Estimates from a network trained on simulations for real and hypothetical materials.

When Ca₄Bi₂O [I4mm] (at 300 kelvin) is calculated with ML-r2SCAN+rVV10, the percentage contribution of tunneling to thermal conductivity is 5.0. We ran ML-r²SCAN on Cu2Au2CsS3 [C2] (at 300 K) and found that its percentage contribution of tunneling to thermal conductivity is 10.3. When BeMgLu₄O₈ [F-43m] (at 300 kelvin) is calculated with ML-r²SCAN, the percentage contribution of tunneling to thermal conductivity is 3.5. When ordered K₀.₅Na₀.₅F₃ [P2₁/c] (at 300 kelvin) is calculated with ML-r2SCAN+U, the percentage contribution of tunneling to thermal conductivity is 30.1. We ran ML-r²SCAN on Ni₂SnO₄ [Imma] (at 300 kelvin) and found that its percentage contribution of tunneling to thermal conductivity is 1.4. When CaMg₂Ga₂N₄ [Cm] (at 300 kelvin) is calculated with ML-r²SCAN, the percentage contribution of tunneling to thermal conductivity is 2.9. We ran ML-r2SCAN+U on Mn2V3O8 [P63] (at 300 K) and found that its percentage contribution of tunneling to thermal conductivity is 14.6. When Sc₂GeVO₆ [R3] (at 300 kelvin) is calculated with ML-r2SCAN+U, the percentage contribution of tunneling to thermal conductivity is 3.8. We ran ML-r²SCAN on AgAsSe₂ [Imma] (at 300 kelvin) and found that its percentage contribution of tunneling to thermal conductivity is 26.2. When BiSiSbO₆ [P-31c] (at 300 kelvin) is calculated with ML-r²SCAN, the percentage contribution of tunneling to thermal conductivity is 5.4. When Ca2V3O9 [Cc] (at 300 K) is calculated with ML-r2SCAN+U, the percentage contribution of tunneling to thermal conductivity is 37.8. When SrMg₂As₂ [P-3m1] (at 300 kelvin) is calculated with ML-r2SCAN+rVV10, the percentage contribution of tunneling to thermal conductivity is 0.7. We ran ML-r2SCAN+rVV10 on TlInTe2 [I-42d] (at 300 K) and found that its percentage contribution of tunneling to thermal conductivity is 19.4. We ran ML-r²SCAN on Gd₃ONS₂ [C2/m] (at 300 kelvin) and found that its percentage contribution of tunneling to thermal conductivity is 2.5. We ran ML-r²SCAN on CuIrS₂ [P2₁/m] (at 300 kelvin) and found that its percentage contribution of tunneling to thermal conductivity is 0.4. We ran ML-r²SCAN on Hf2CuAgAu2S8 [P-3] (at 300 K) and found that its percentage contribution of tunneling to thermal conductivity is 19.4. When SrYAgSe3 [Pnma] (at 300 K) is calculated with ML-r2SCAN+rVV10, the percentage contribution of tunneling to thermal conductivity is 14.0. We ran ML-r2SCAN+rVV10 on LiBaMnS₃ [P2₁/m] (at 300 kelvin) and found that its percentage contribution of tunneling to thermal conductivity is 10.4. When Ge₂Te₃ [P-1] (at 300 kelvin) is calculated with ML-r²SCAN, the percentage contribution of tunneling to thermal conductivity is 15.1. We ran ML-r2SCAN+rVV10 on IrSeF [R3m] (at 300 kelvin) and found that its percentage contribution of tunneling to thermal conductivity is 0.0. When CuMg30MnO32 [P4/mmm] (at 300 K) is calculated with ML-r2SCAN+U, the percentage contribution of tunneling to thermal conductivity is 6.0. We ran ML-r2SCAN+U+rVV10 on TiBr₃ [P6₃/mcm] (at 300 kelvin) and found that its percentage contribution of tunneling to thermal conductivity is 2.9. When YVO4 [Pbcn] (at 300 K) is calculated with ML-r²SCAN, the percentage contribution of tunneling to thermal conductivity is 12.1. We ran ML-r²SCAN on NdLaS₃ [Pnma] (at 300 kelvin) and found that its percentage contribution of tunneling to thermal conductivity is 9.2.